Cd₀.₂₅Mg₀.₇₅S–In₀.₂₅Al₀.₀₆₂₅Ga₀.₆₈₇₅As heterointerface, (001) orientation, at the in-plane lattice constant of AlAs₀.₆₂₅Sb₀.₃₇₅
functional: ML-HSE06 + spin-orbit coupling
remark: this method failed a lab check
conduction band discontinuity ΔEc (positive if higher in the second layer): -0.59 eV